A fitted model's guesses for real and hypothetical materials (not calculations)

At the ML-r2SCAN meta-GGA level, the (110) surface of CdZn2Te3 (space group Cc) (from the bulk band edges) shows an ionization potential (IP) of 5.40 eV. According to ML-r2SCAN+rVV10, ZrTb7S12 (space group Pnnm) has a modulus of rigidity of 45.1 GPa. According to ML-r2SCAN+rVV10, amorphous In42Sn29Zn25Ge4 oxide (remark: a learned potential made the glass) has a modulus of elasticity of 110 GPa. At the ML model of a dielectric-dependent hybrid + spin-orbit coupling level, the Ba0.5Sr0.5HfO3/LaGa0.25Sc0.75O3 heterojunction, pseudomorphic on PrScO3(001) (remark: this method failed a lab check) shows an Ec(LaGa0.25Sc0.75O3) - Ec(Ba0.5Sr0.5HfO3) of 0.85 eV.